Estimated by a model fitted to DFT

Formula & Functional & Remark & Work of separation [J/m²] \\
\hline
BiI₃(0001)/GaP(111)A & estimated r2SCAN+rVV10 & - & 0.62 \\
Be(0001)/rock salt-structured HfN(001) interface & estimated r2SCAN+rVV10 & this method has passed no lab check, and failed one on pairs that react & 2.63 \\
CuZn(110)/B-terminated aluminium diboride-structured TiB₂(0001) interface & estimated r2SCAN+rVV10 & this method has passed no lab check, and failed one on pairs that react & 3.68 \\
ZrGe₂(001)/MgAg(110) & estimated r2SCAN+rVV10 & - & 1.74 \\
Cu(111)/Cd(0001) & estimated r2SCAN+rVV10 & - & 2.06 \\
P4/mmm FePt(101) on Fd-3m C(111) & estimated r2SCAN+rVV10 & this method failed a lab check: work of separation & 3.7 \\
ε-GaSe(0001)/cubic C(111) & estimated r2SCAN+rVV10 & - & 0.96 \\
WN(0001)/Zn(0001) & estimated r2SCAN+rVV10 & - & 3.61 \\
WSi₂(001)/CuS₂(110) & estimated r2SCAN+rVV10 & - & 1.84 \\
LaSn₃(100)/ZrSiS(001) & estimated r2SCAN+rVV10 & - & 1.07 \\
CoSn(202̄1)/Cu(100) & estimated r2SCAN+rVV10 & - & 2.77 \\
ScSi(010)/β-MoTe₂(001) & estimated r2SCAN+rVV10 & - & 1.14 \\
Y₄C₅(010)/SrCuAs(0001) & estimated r2SCAN+rVV10 & this method failed a lab check: work of separation & 1.16 \\
FePt(001)/TmIn₃(110) & estimated r2SCAN+rVV10 & - & 2.97 \\
YGe₃(010)/NaLuS₂(0001) & estimated r2SCAN+rVV10 & this method failed a lab check: work of separation & 0.47 \\
YRh₂(110)/Ca₂Ga₂O₅(010) & estimated r2SCAN+rVV10 & this method failed a lab check: work of separation & 2.58 \\
P4/nmm ZrS(001) on P-6m2 TaN(10-10) & estimated r2SCAN+rVV10 & - & 1.67 \\
α-W(110)/ScPt₃(100) & estimated r2SCAN+rVV10 & - & 5.15 \\
β-MoTe₂(001)/MoB₂(011̄2) & estimated r2SCAN+rVV10 & - & 1.27 \\
Sc₃InN(100)/SrRuO₃(010) & estimated r2SCAN+rVV10 & - & 4.47 \\
P4/nmm ZrS(001) on Fm-3m ScB12(100) & estimated r2SCAN+rVV10 & - & 2.03 \\
Fd-3m Y2Ti2O7(110) on F-43m VFeSb(110) & estimated r2SCAN+rVV10 & - & 1.32 \\
Pd₅B₂(100)/YbHg(110) & estimated r2SCAN+rVV10 & - & 3.34 \\
Ta₂Se(001)/AlF₃(101̄4) & estimated r2SCAN+rVV10 & this method failed a lab check: work of separation & 0.34 \\